Properties predicted by machine learning for real and hypothetical materials (not simulated directly).

Crystal	Space group	Case	Theory	E_vac − E_F [eV]
MnSb6HPd2	P2_1/m	(010) surface plane	ML-r2SCAN	4.53
Ni24BeMg7H8	Pm-3m	(221) surface plane	ML-r2SCAN	4.39